amorphous Si62Al38 oxynitride with 61% N by ML-r²SCAN+rVV10 (remark: a learned potential made the glass) → Young's modulus 196 GPa
cubic PbTe(110) with a cubic Cu(110) overlayer, coincidence cell 2 by ML-r²SCAN+rVV10 with HSE06 band edges (remark: this method failed a lab check) → electron barrier -0.26 eV